{"compound": "Mn₃NiPd₆", "space_group": "Cm", "method": "ML-r2SCAN", "shear modulus [GPa]": 59}
{"compound": "Cu₇Ir₅Os₅Rh₇", "space_group": "P3₁12", "method": "ML-r2SCAN", "shear modulus [GPa]": 133}